These calculated values have been blurred a little, so none is exact

Formula; Symmetry; System; Method; Remark; Result
diamond cubic silicon; #227; As(Si)–C(i) pair; approximate HSE06; -; (0/−) CTL above the VBM 1.59 eV
hexagonal lanthanum oxide; #164; C(La); approximate HSE06; "C_La can rearrange into a lower defect; the host may rearrange around C_La(+3)"; (4+/3+) CTL above the VBM 0.62 eV
cubic Sc2O3; Ia-3; Zr on Sc's site next to a vacancy of Sc; approximate HSE06; at or just beyond a band edge in HSE06; (2−/4−) CTL above the VBM 5.77 eV
argutite (germanium dioxide); -; N(O)–N(O) pair; approximate HSE06; -; (−/2−) CTL above the VBM 2.41 eV
zincblende SiGe; -; P(Ge)–Va(Ge) pair, atomically ordered alloy; approximate HSE06; "P_Ge–v_Ge(0) can rearrange into a lower defect; P_Ge–v_Ge(-1) can rearrange into a lower defect; the host may rearrange around P_Ge–v_Ge(-1); P_Ge–v_Ge can rearrange into a lower defect"; (0/−) CTL above the VBM -0.1 eV
2H-aluminum nitride; -; Be(Al)–Va(N) pair; approximate HSE06; at or just beyond a band edge in HSE06; (−/2−) CTL above the VBM 5.76 eV
c-boron nitride; -; C(B)–O(N) pair; approximate HSE06; -; (+/0) CTL above the VBM 3.98 eV
monoclinic hafnium oxide; #14; Ba(Hf)–Va(O) pair; approximate HSE06; -; (0/−) CTL above the VBM 4.42 eV
wurtzite gallium nitride; #186; Va(Ga)–H(i) pair; approximate HSE06; -; (−/2−) CTL above the VBM 1.8 eV
2H-molybdenum disulfide; #194; Cl(S)–Cl(S) pair; approximate HSE06; at or just beyond a band edge in HSE06; (0/−) CTL above the VBM 1.34 eV
rhombohedral lanthanum aluminate; #167; Ca(La)–N(O) pair; approximate HSE06; -; (4+/3+) CTL above the VBM 0.51 eV
tetragonal rutile tin dioxide; -; Zn(Sn); approximate HSE06; -; (−/2−) CTL above the VBM 0.96 eV
cubic Y2O3; Ia-3; Ge on Y's site next to interstitial O; approximate HSE06; the host may rearrange around Ge_Y–O_i(+3); (3+/2+) CTL above the VBM 0.75 eV
cubic diamond (carbon); -; Al(C)–Al(C) pair; approximate HSE06; -; (+/0) CTL above the VBM 0.12 eV
beta-Si3N4; P63/m; C on Si's site next to Mg on Si's site; approximate HSE06; the host may rearrange around C_Si–Mg_Si(+1); (+/0) CTL above the VBM -0.22 eV
HfSiO4; I41/amd; La on Hf's site next to Si on Hf's site; approximate HSE06; the host may rearrange around La_Hf–Si_Hf(+1); (+/0) CTL above the VBM 0.25 eV
HZO (HfZrO4); #7; O(i), atomically ordered alloy; approximate HSE06; -; (0/2−) CTL above the VBM 1.66 eV
zinc telluride (ZnTe); #216; Cl(Te)–H(i) pair; approximate HSE06; "the host may rearrange around Cl_Te–H_i(-2); at or just beyond a band edge in HSE06"; (0/2−) CTL above the VBM 2.67 eV
quartz (silica); #154; P(Si)–H(i) pair; approximate HSE06; the host may rearrange around P_Si–H_i(-2); (0/2−) CTL above the VBM 7.1 eV
monoclinic zirconia; #14; Ge(Zr)–Va(O) pair; approximate HSE06; -; (2+/0) CTL above the VBM 3.38 eV
sinoite (disilicon dinitride oxide); -; N(O)–Va(O) pair; approximate HSE06; -; (−/2−) CTL above the VBM 6.48 eV
wurtzite ZnO; P63mc; Cl on O's site next to a vacancy of Zn; approximate HSE06; -; (0/−) CTL above the VBM 0.49 eV
alpha-alumina; -; Ca(Al)–Cu(i) pair; approximate HSE06; Ca_Al–Cu_i(+3) may not be converged; (3+/2+) CTL above the VBM -0.19 eV
3C-silicon carbide; -; B(C)–P(Si) pair; approximate HSE06; -; (+/0) CTL above the VBM 0.38 eV